Surrogate-model predictions

zinc-blende SiGe (F-43m), first-neighbour pair formed by Sn on the Ge sublattice and one O atom in an interstitial position, an ordered alloy by ML-HSE06 -> reaction energy gain for Sn_Ge(0) + O_i(0) → Sn_Ge–O_i(0) 0.02 eV
θ-Al2O3 (C2/m), nearest-neighbor pair of a Te atom occupying an O site and substitutional Nb on the Al sublattice by surrogate HSE06 (remark: shallow levels aren't counted) -> +2/+1 level below the conduction band minimum 3.3 eV
monoclinic HfO2 (P21/c), B_Hf substitution next to an O interstitial by estimated HSE06 -> binding energy for B_Hf(0) + O_i(0) → B_Hf–O_i(0) 1.45 eV
wurtzite ZnO, nearest-neighbour configuration of a single F interstitial and Ta occupying one Zn site by ML-estimated HSE06 -> pair binding energy (Ta_Zn(+2) + F_i(-1) → Ta_Zn–F_i(+1)) 1.25 eV
β-Si3N4 (P63/m), complex of K substituting for Si and one H atom in an interstitial position at nearest-neighbour separation by ML-HSE06 (remark: shallow levels aren't counted) -> (-1/-2) level measured from the valence band maximum 2.02 eV
4H-SiC (P63mc), Sc on C's site next to interstitial F by estimated HSE06 (remark: shallow levels aren't counted) -> location of ε(+3/+2) above the valence band edge 0.11 eV
wurtzite AlN, Ca-on-Al substitution and Li at an interstitial site side by side by ML-HSE06 (remark: shallow levels aren't counted) -> +2/+1 charge-state transition energy above the VBM 0.04 eV
α-quartz SiO2, As on Si's site next to Zn on Si's site by ML-HSE06 (remark: shallow levels aren't counted) -> position of the +1/0 level above the VBM 0.86 eV